Surrogate-model predictions

ML-predicted r2SCAN+rVV10 run on In(101)/InAs(110) junction (remark: this method failed a lab check: work of separation) finished: W_sep = 0.7 J/m²
ML-predicted r2SCAN+rVV10 run on P6222 NbGe2(10-10) on Pm-3m LaSn3(100) finished: W_sep = 2 J/m²
ML-predicted r2SCAN+rVV10 run on Au(001)/C49-structured HfSi2(111) interface (remark: this method has passed no lab check, and failed one on pairs that react) finished: W_sep = 2.4 J/m²
ML-predicted r2SCAN+rVV10 run on P-6m2 WN(10-12) on Fm-3m Au(100) finished: W_sep = 3.9 J/m²
ML-predicted r2SCAN+rVV10 run on ilmenite-type CaSnO3(01-12)/Li2CeN2(0001) junction finished: W_sep = 1.1 J/m²
ML-predicted r2SCAN+rVV10 run on Ru(10-10)/CaI2(0001) junction (remark: this method failed a lab check: work of separation) finished: W_sep = 0.5 J/m²
ML-predicted r2SCAN+rVV10 run on PtCoO2(01-12)/tetragonal GeO2(110) junction (remark: this method failed a lab check: work of separation) finished: W_sep = 1.7 J/m²
ML-predicted r2SCAN+rVV10 run on P-1 Nb2Se9(001) on F-43m CdS(100) finished: W_sep = 0.3 J/m²